Estimates for ideal, clean interfaces

1. Au2O3(110) covered by ScGe2(021): ML-predicted r2SCAN+rVV10 (remark: this method failed a lab check: work of separation) interface separation energy 4.52 J m⁻²
2. Fm-3m HfB12(100) on P63/mmc C(0001): ML-predicted r2SCAN+rVV10 interface separation energy 0.33 J m⁻²
3. I-42m Zr3GeO8(001) on I4/mcm Ba3SiO5(112): ML-predicted r2SCAN+rVV10 interface separation energy 0.57 J m⁻²
4. Ni3Ge(100) covered by PdTe(0001): ML-predicted r2SCAN+rVV10 interface separation energy 3.28 J m⁻²
5. Ta2B(101) covered by Nb2Se(100): ML-predicted r2SCAN+rVV10 interface separation energy 2.97 J m⁻²
6. KDyS2(10-14) covered by Th3P4(110): ML-predicted r2SCAN+rVV10 interface separation energy 0.82 J m⁻²
7. Sm2O2S(0001) covered by SrZrN2(10-14): ML-predicted r2SCAN+rVV10 interface separation energy 1.14 J m⁻²
8. In(101) on Ga-terminated 211 MAX-structured Ti2GaC(0001): ML-predicted r2SCAN+rVV10 (remark: this method has passed no lab check, and failed one on pairs that react) work of interfacial separation per unit area 1.49 J m⁻²
9. SrMg(100) covered by ThRh3(111): ML-predicted r2SCAN+rVV10 interface separation energy 2.7 J m⁻²
10. Hf(10-10) covered by NbSe2(0001): ML-predicted r2SCAN+rVV10 interface separation energy 2.51 J m⁻²
11. VFeSb(100) covered by Ba3TiS5(001): ML-predicted r2SCAN+rVV10 interface separation energy 1.26 J m⁻²
12. K2S(110) covered by Y2C(10-14): ML-predicted r2SCAN+rVV10 (remark: this method failed a lab check: work of separation) interface separation energy 0.76 J m⁻²
13. NbIr(110) covered by Cs(100): ML-predicted r2SCAN+rVV10 interface separation energy 1.09 J m⁻²
14. BaZnF4(110) covered by TbHg(100): ML-predicted r2SCAN+rVV10 (remark: this method failed a lab check: work of separation) interface separation energy 1.9 J m⁻²
15. TiAl(101) covered by TiO(001): ML-predicted r2SCAN+rVV10 interface separation energy 2.56 J m⁻²
16. Pbcn CaNb2O6(100) on R-3 NiTiO3(0001): ML-predicted r2SCAN+rVV10 interface separation energy 1.63 J m⁻²
17. LaZn(100) covered by LuRh2(110): ML-predicted r2SCAN+rVV10 interface separation energy 3.67 J m⁻²
18. CuPd(110) on FeSi-structured RhSi(001): ML-predicted r2SCAN+rVV10 (remark: this method has passed no lab check, and failed one on pairs that react) work of interfacial separation per unit area 3.16 J m⁻²
19. V(110) on SiO2(001) (α-cristobalite type): ML-predicted r2SCAN+rVV10 (remark: this method failed a lab check: a work of adhesion's change between two substrates) work of interfacial separation per unit area 3.17 J m⁻²
20. I4/mcm Mo2B(001) on P63/mmc Pt2Si3(10-10): ML-predicted r2SCAN+rVV10 interface separation energy 3.85 J m⁻²
21. LaNi2(111) covered by Ti6Ge5(110): ML-predicted r2SCAN+rVV10 interface separation energy 3.01 J m⁻²
22. Pd20Te7(11-20) covered by Co2AlSi2(0001): ML-predicted r2SCAN+rVV10 interface separation energy 2.85 J m⁻²
23. AuI(001) covered by TaMoN(001): ML-predicted r2SCAN+rVV10 (remark: this method failed a lab check: work of separation) interface separation energy 0.65 J m⁻²
24. Si(110) covered by SmRh(110): ML-predicted r2SCAN+rVV10 (remark: this method failed a lab check: work of separation) interface separation energy 2.82 J m⁻²